ML estimates:

With ML-DFT (r2SCAN), we obtain for the neutral point defect V_O in Li2UO3 (P43212) (in the oxygen-rich limit) a defect formation enthalpy ΔH_f of 6.40 eV.

With an ML model of a dielectric-dependent hybrid + SOC, we obtain for La0.5Bi0.5AlO3/YInO3 on SrGeO3(001) (remark: this method failed a lab check) a valence band discontinuity ΔE_v (positive if higher in the first layer) of 0.07 eV.

Calculations on actinium(III) chloride (Pmm2) with ML-DFT (r2SCAN) yield an estimated electronic band gap of 5.36 eV.

With ML-DFT (r2SCAN), we obtain for the (211) surface of Sr3Ca8Cd6Sn4O36 (Im-3m) a specific surface energy of 0.97 J m-2.

Calculations on C8H10CoSr4O6S2 (P-1) with ML-r2SCAN+rVV10 and HSE06 yield an ε_inf of 3.05.

With ML-DFT (r2SCAN), we obtain for ordered Fe2Ga0.5Al2.5 (P4/mmm) an elastic shear modulus of 78 GPa.

With ML-r2SCAN+rVV10, we obtain for the (112) surface of Ba4Pu3VCo3S12 (Cmcm) a specific surface energy of 0.84 J m-2.

With ML-DFT (r2SCAN), we obtain for amorphous aluminum hafnium silicon oxide (Al0.64Hf0.28Si0.08O1.68) (remark: a learned potential made the glass) a DC dielectric constant of 11.0.

With ML-r2SCAN+rVV10, we obtain for Mn2RhSe6 (P-31m) a free-carrier plasma frequency of 2.31 eV.

With ML-r2SCAN+rVV10, we obtain for the (001) surface of RhIrTe4 (P2/m) a work function Φ of 5.14 eV.

Calculations on the (21-31) surface of Ba7LaRh3 (R3m) with ML-r2SCAN+rVV10 yield a work function Φ of 2.36 eV.

Calculations on a-Se-As-Ni (36 at.% As and 9 at.% Ni, balance Se) with ML-r2SCAN+rVV10 (remark: a learned potential made the glass) yield a formation energy of -0.09 eV/atom.

Calculations on the (01-11) surface of IrGe2Si2 (P-3m1) with an ML model of the study of adsorption in HSE06+D4 (starting from r2SCAN's structures) yield a HSE06-D4 E_ad of H of -0.45 eV.

With ML-DFT (r2SCAN), we obtain for K3BS3 (P21/m) a low-frequency dielectric constant of 6.9.

Calculations on amorphous Ta67Al23La10 oxide with ML-hybrid DFT (HSE06) (remark: a learned potential made the glass) yield an estimated bandgap with tail states of 4.82 eV.

With ML-r2SCAN+rVV10, we obtain for Pd (111) deposited on N-terminated ε-TaN-structured TaN (11−21) (remark: this method failed a lab check) an ideal work of separation of 3.15 J m-2.